crystal  symmetry  theory  result
a-Ge11As57S32  -  an ML model of a learned potential  density 3.72 g/cm³
Co9Ti2Zr  R-3m, rhombohedral  ML-DFT-r2SCAN  predicted band gap 0.00 eV